cubic NiAl(110)/tetragonal Ba2PbO4(001)
functional: ML-r²SCAN+rVV10 with HSE06 band edges
remark: this method failed a lab check
n-type SBH: -0.22 eV